ML-r2SCAN predicts that V7Cd2SO9 [#59] has a vibrational free energy (200 K) of 50.1 meV/atom.

ML-r²SCAN+rVV10 predicts that PdSeS [P3m1] has a vibrational free energy (200 K) of 14.8 meV/atom.